Estimates for ideal, clean interfaces

ML-r2SCAN+rVV10 run on hexagonal Cr2AlC(10-10) on top of tetragonal BaZrN2(001) (remark: this method failed a lab check: work of separation) finished: work of separation = 1.15 J/m²
ML-r2SCAN+rVV10 run on tetragonal TiAlN2(001) [rock salt (100)] on top of cubic Li2Se(111) (remark: this method failed a lab check: work of separation) finished: work of separation = 0.7 J/m²
ML-r2SCAN+rVV10 run on tetragonal InGaSb2(112) [zincblende (110)] on top of cubic SnF3(100) finished: work of separation = 0.44 J/m²
ML-r2SCAN+rVV10 run on L12 NbRh3(111) on top of tetragonal Ti5Si4(001) finished: work of separation = 4.34 J/m²
ML-r2SCAN+rVV10 run on rhombohedral IrF3(01-12) on top of β-TeO3(01-12) finished: work of separation = 2.9 J/m²
ML-r2SCAN+rVV10 run on pyrite-type CuS2(100) on top of cubic Nb3Sn(100) finished: work of separation = 3.78 J/m²
ML-r2SCAN+rVV10 run on I4/mmm Sr4P2O(001) on F-43m AgI(100) finished: work of separation = 0.9 J/m²
ML-r2SCAN+rVV10 run on C2/m Ni3Sn4(001) on P-3m1 Sb2Te(0001) finished: work of separation = 0.98 J/m²
ML-r2SCAN+rVV10 run on half-Heusler VFeSb(110) on top of orthorhombic Ca2SnO4(111) finished: work of separation = 1.66 J/m²
ML-r2SCAN+rVV10 run on rhombohedral Ca2AsI(0001) on top of cubic CeO2(111) finished: work of separation = 0.17 J/m²
ML-r2SCAN+rVV10 run on TaN(11-20) (P-62m) on top of tetragonal Sr3Ti2O7(001) (remark: this method failed a lab check: work of separation) finished: work of separation = 0.82 J/m²
ML-r2SCAN+rVV10 run on R-3m Sb(0001) on P63mc CdSe(11-20) (remark: this method failed a lab check: work of separation) finished: work of separation = 0.27 J/m²
ML-r2SCAN+rVV10 run on fcc Cu(110) on top of rock-salt InTe(111) finished: work of separation = 1.64 J/m²
ML-r2SCAN+rVV10 run on MoSi2-type OsAl2(001) on top of tetragonal SnO2(100) finished: work of separation = 2.48 J/m²
ML-r2SCAN+rVV10 run on P63/mmc Be(10-10) on P4/nmm Ta2Se(001) finished: work of separation = 0.65 J/m²
ML-r2SCAN+rVV10 run on cubic FeNi3(111) on top of tetragonal TiAl(101) finished: work of separation = 4.6 J/m²
ML-r2SCAN+rVV10 run on trigonal Sb2Te(0001) on top of tetragonal MnAl(001) finished: work of separation = 1.67 J/m²
ML-r2SCAN+rVV10 run on α-B6O(01-12) on top of tetragonal CaMoO4(001) finished: work of separation = 2.47 J/m²
ML-r2SCAN+rVV10 run on L12 ScRh3(100) on top of orthorhombic CsPbBr3(010) (remark: this method failed a lab check: work of separation) finished: work of separation = 1.41 J/m²
ML-r2SCAN+rVV10 run on orthorhombic VB(010) on top of B2 ErMg(110) finished: work of separation = 3.5 J/m²
ML-r2SCAN+rVV10 run on C15 ScNi2(111) on top of monoclinic NbAs2(20-1) finished: work of separation = 3.14 J/m²
ML-r2SCAN+rVV10 run on orthorhombic AgCuS(100) on top of tetragonal Sr4As2O(110) finished: work of separation = 0.92 J/m²
ML-r2SCAN+rVV10 run on I4/mcm CuAl2(101) on P-6m2 WN(10-10) finished: work of separation = 1.8 J/m²
ML-r2SCAN+rVV10 run on α-ThSiO4(100) on top of β-PbF2(111) finished: work of separation = 1.13 J/m²